Estimates, from a fitted model

For each compound: ML-estimated out-of-plane lattice constant [nm]; ML-estimated fusion temperature [K]
Co0.07Fe0.93Cu2GeSe4 (space group I-42m, #121) | 1.073 991
K2SnBr4I2 (space group I4/mmm, #139) | 1.164 690
Ca0.99Eu0.01Co1.664Ni0.206As2 (space group I4/mmm, #139) | 1.072 1364
ZrSe (space group P6_3/mmc, #194) | 0.623 2291
V2Si3 (space group P-3m1) | 0.734 1843
TmSb2Au (space group P4/nmm, #129) | 0.998 1288
MgHg(SCN)4 (space group I-4, #82) | 0.656 518
FeSb2Au (space group P4/nmm, #129) | 0.757 958
Ca13Ge6Sn8Sb22 (space group I-42m, #121) | 1.115 1017
Cd2.92In0.08As2 (space group I4_1/acd, #142) | 1.872 998
STe2P2 (space group I4/mmm) | 2.036 661
Zn2Cr3Pb3IO12 (space group P6_3/m, #176) | 0.720 1379
CaCo1.3956Pd0.0735Ni0.391As2 (space group I4/mmm, #139) | 1.101 1356
BaCu9Sb4 (space group I4/mcm) | 0.899 1209
Sr3TbB3O9 (space group P63cm) | 1.030 1787
ErIr3C2 (space group P6/mmm, #191) | 0.4106 2139
F12ReN5Br3O (space group I4mm, #107) | 1.016 289
InGa(BO3)2 (space group R-3, #148) | 1.554 1640
Pb4O (space group P4/nbm, #125) | 0.755 690
Mo0.66W0.34Te2 (space group P6_3/mmc, #194) | 1.579 1404
InFeTeS6 (space group P-3) | 0.825 874
Cs3Sc2I9 (space group P63/mmc) | 1.392 956
LiYS2 (space group R-3m, #166) | 1.806 1796
KB3 (space group I4/mcm, #140) | 1.174 1816
BaLiGe (space group P6_3/mmc, #194) | 1.177 1188
Sr2PdZrO6 (space group I4/m, #87) | 0.767 2278
Sr2EuAs2 (space group I4/mmm) | 1.076 1803
PrGeTe (space group P6/mmm, #191) | 0.949 1626
Sb2Te1.64Se1.36 (space group R-3m, #166) | 3.158 911
K3YSi2O7 (space group P6_3/mcm, #193) | 1.370 1671
DySe2IO4 (space group P4/mmm, #123) | 1.048 1051
ZnPt10P3 (space group P-3m1, #164) | 0.629 1410